formula & space group & case & method & remark & result \\
\hline
Zn5Mn2 & C2/c & (31-1) surface & ML-r2SCAN meta-GGA & - & work function 4.28 eV \\
amorphous As-Fe (23 at.% Fe, balance As) & - & - & ML-r2SCAN+rVV10 & a learned potential made the glass & mass density ρ$_{m}$ 5.51 g cm⁻³ \\
VSe$_{2}$/1L BiOBr junction & - & - & ML-r2SCAN+rVV10 & - & unrelaxed work of adhesion 0.24 J m⁻² \\
Zr2TiC3 & P-3m1 & (10-12) surface & ML-r2SCAN meta-GGA & - & surface energy per unit area 1.67 J m⁻² \\
Al$_{4}$FeLa$_{2}$P$_{3}$ & P$\bar{4}$m2 & - & ML-r2SCAN meta-GGA & - & ħω_p 2.21 eV \\
GaTa on an amorphous HfSiO$_{4}$ substrate & - & - & ML-r2SCAN meta-GGA & a learned potential made the glass & unrelaxed W$_{sep}$ 0.60 J m⁻² \\
amorphous boron silicon zirconium oxide (B$_{0.51}$Si$_{0.27}$Zr$_{0.22}$O$_{1.745}$) & - & - & ML-r2SCAN+rVV10 & a learned potential made the glass & energy of formation -2.89 eV/atom \\
F-43m GaSb(110) on R3m KBrO3(11-20) & - & - & ML-r2SCAN+rVV10 with HSE06 band edges & - & valence band discontinuity ΔE$_{v}$ (positive if higher in the film) 3.62 eV \\
MgSn2O5 & Cc & - & ML-r2SCAN+U and HSE06 & - & electronic contribution to the dielectric constant 3.64 \\
N$_{3}$NaO$_{4}$ & P2$_{1}$/c & - & ML-r2SCAN meta-GGA & - & effective mass of electrons 13.2 m₀ \\
ZnTe$_{0.125}$S$_{0.875}$–Zn$_{0.875}$Hg$_{0.125}$S heterointerface, (110) orientation, at the in-plane lattice constant of Ge & - & - & ML-HSE06 + spin-orbit coupling & this method failed a lab check & conduction band discontinuity ΔE$_{c}$ (positive if higher in the second layer) -0.26 eV \\
PrHo3Te6 & P2_1/m & - & ML-r2SCAN meta-GGA & - & electronic contribution to the dielectric constant 9.4 \\
CrLaNi$_{2}$ & R$\bar{3}$m & Ni_Cr–Cr_Ni double antisite, charge: 0 & ML-r2SCAN meta-GGA & - & antisite pair formation energy (nearby sites) 0.37 eV \\
Sc5CoPt & C2/m & (20-3) surface & ML-r2SCAN+rVV10 & - & work function 3.28 eV \\
amorphous H82B18 oxynitride with 35% N & - & - & ML-r2SCAN+rVV10 & a learned potential made the glass & modulus of elasticity in tension 58 GPa \\
La(111) on an α-cristobalite-type SiO$_{2}$(001) substrate & - & - & ML-r2SCAN+rVV10 & this method failed a lab check & ideal work of separation (W$_{sep}$) 2.72 J m⁻² \\